Estimates for ideal, clean interfaces

[ML-estimated r2SCAN+rVV10] Pmmn TaNi3(010) on P63/mmc ScTe(10-10): interface separation energy = 2.26 J m⁻²
[ML-estimated r2SCAN+rVV10] Sb(0001) in contact with VSi2(0001) (C40 structure) (remark: this method has passed no lab check, and failed one on pairs that react): work of interfacial separation per unit area = 1.25 J m⁻²
[ML-estimated r2SCAN+rVV10] BaSi2O5(100)/hexagonal ZnS(0001)A: interface separation energy = 0.19 J m⁻²
[ML-estimated r2SCAN+rVV10] SiB3(100)/ZnTe(110): interface separation energy = 1.78 J m⁻²
[ML-estimated r2SCAN+rVV10] Immm V3B4(110) on Fm-3m LaSb(100): interface separation energy = 1.84 J m⁻²
[ML-estimated r2SCAN+rVV10] SrRuO3(100)/Sb2S3(100) (remark: this method failed a lab check: work of separation): interface separation energy = 1.06 J m⁻²
[ML-estimated r2SCAN+rVV10] Pm-3m FeRh(110) on P63/mmc SrCuAs(0001) (remark: this method failed a lab check: work of separation): interface separation energy = 1.06 J m⁻²
[ML-estimated r2SCAN+rVV10] ScAl3(100)/CoGe(001): interface separation energy = 3.89 J m⁻²